Neither calculated nor measured, every value below is a machine-learned model's estimate of what the named method would find. Some random noise has been added.

In the estimated HSE06 description of the PV cluster in elemental silicon-I after capturing one sodium atom in an interstitial position (remark: all defects neutral), the interstitial-to-cluster binding energy is about 2.42 eV.
With estimated HSE06, the capture energy (drop in energy on adding one neutral interstitial to the neutral cluster) for an interstitial boron atom added to a vacancy with two Al on neighbouring lattice sites in diamond-cubic Ge (Fd-3m) is 5.17 eV.
For the complex formed when an extra platinum atom between lattice sites joins a single Sn2V defect in diamond cubic Si (Fd-3m), estimated HSE06 gives the sequential binding energy (energy with which the preformed neutral cluster holds one further neutral interstitial) as 3.65 eV.
As for diamond cubic Si (Fd$\bar{3}$m, no. 227) containing an extra aluminum atom between lattice sites attached to the BiV cluster, the trap binding energy (last interstitial only, all species neutral, positive if trapped) with estimated HSE06 comes out at 4.6 eV.
